This document contains no calculations or measurements, only machine-learned estimates of what each named method would give. Some random noise has been added.

The estimated HSE06 number for the complex binding energy (sum of the two neutral formation energies minus that of the neutral pair) of the Na interstitial paired with Ba substituting for Si at nearest-neighbour distance in SiO2 is about 7.1 eV.
What does estimated r2SCAN give for the segregation energy (minimum dopant energy over interface sites minus its energy within the semiconductor) of an interstitial W atom sitting between the TaSi2 film and the Ge(110) surface (remark: an idealized interface)? -3.4 eV.
For the neutral complex binding energy for Fe occupying one N site as a nearest neighbour of an extra Co atom between lattice sites in Si2N2O, the estimated HSE06 value is 4.2 eV.
Q: What is the estimated HSE06 binding energy (cost of moving the two defects far apart, all species neutral) for the nearest-neighbour pair of substitutional Li on the Ge site and a substitutional Cu atom in Ge (Fd-3m)? A: about 1.42 eV.
Estimated HSE06 | interstitial Li paired with interstitial Zr at nearest-neighbour distance in TiO2 (P42/mnm) | neutral-pair binding energy | about 0.30 eV
Estimated r2SCAN predicts the relaxed work of separation for Mo(110) deposited over 5.3 Ti atoms per square nanometre on zircon-type ScPO4(100) (remark: not checked against measurements) to be 1.0 J/m2.
For the complex formed when the Cl interstitial joins a cluster of three As substituted next to a vacancy in Si (Fd-3m) (remark: all defects neutral), we find the estimated HSE06 incremental interstitial binding energy to be about 2.9 eV.
The short answer is that the estimated r2SCAN+rVV10 work of adhesion (energy per area to part the interface into relaxed surfaces, leaving the impurity where the energy is lower) for Co(0001) deposited over H at a coverage of 0.29 ML on CaF2(111) (fluorite structure) (remark: this method failed a lab check: a work of adhesion's change between two substrates) is about 0.7 J/m².
Our estimated HSE06 estimate of the trap binding energy (last interstitial only, all species neutral, positive if trapped) for the Pd_i defect held at a vacancy with one C on neighbouring lattice sites in Si (Fd-3m) is 4.5 eV.
